Sc4Ag3Zn3 (No. 123)
functional: ML-r²SCAN
shear modulus: 38.3 GPa

SrLaMg6 (No. 38)
functional: ML-r²SCAN
shear modulus: 14.8 GPa